ML-r2SCAN with HSE06's shift predicts that amorphous Ge33Se60Te7 (remark: a learned potential made the glass; this method failed a lab check) has a predicted Tauc gap of 1.36 eV.

ML-r2SCAN with HSE06's shift gives amorphous Y0.83Si0.1Ge0.07O1.585 (remark: a learned potential made the glass; this method failed a lab check) a predicted Tauc gap of 5.31 eV.

ML-r2SCAN with HSE06's shift predicts that amorphous Nb65Si35 oxide (remark: a learned potential made the glass; this method failed a lab check) has a predicted Tauc gap of 4.39 eV.

ML-r2SCAN with HSE06's shift gives amorphous Si39Co36Ba17Al8 oxynitride with 25% N (remark: a learned potential made the glass; this method failed a lab check) a predicted Tauc gap of 3.92 eV.

ML-r2SCAN with HSE06's shift predicts that amorphous Sb64Ge14Se22 (remark: a learned potential made the glass; this method failed a lab check) has a predicted Tauc gap of 0.27 eV.

ML-r2SCAN with HSE06's shift gives amorphous B41Ge29Se30 (remark: a learned potential made the glass; this method failed a lab check) a predicted Tauc gap of 1.43 eV.

ML-r2SCAN with HSE06's shift predicts that amorphous Ga8Se50Te42 (remark: a learned potential made the glass; this method failed a lab check) has a predicted Tauc gap of 0.74 eV.

ML-r2SCAN with HSE06's shift predicts that amorphous Zn0.49W0.37Mg0.09Ge0.05O1.79 (remark: a learned potential made the glass; this method failed a lab check) has a predicted Tauc gap of 4.16 eV.

ML-r2SCAN with HSE06's shift gives amorphous Zr0.79Mg0.1Si0.11O1.9 (remark: a learned potential made the glass; this method failed a lab check) a predicted Tauc gap of 5.22 eV.

ML-r2SCAN with HSE06's shift predicts that amorphous Si0.65Ti0.35O2 (remark: a learned potential made the glass; this method failed a lab check) has a predicted Tauc gap of 4.75 eV.

ML-r2SCAN with HSE06's shift predicts that amorphous Al36Hf25Sr22Ti17 oxide (remark: a learned potential made the glass; this method failed a lab check) has a predicted Tauc gap of 4.64 eV.

ML-r2SCAN with HSE06's shift predicts that amorphous Al0.47Ti0.33Hf0.2O1.765 (remark: a learned potential made the glass; this method failed a lab check) has a predicted Tauc gap of 4.30 eV.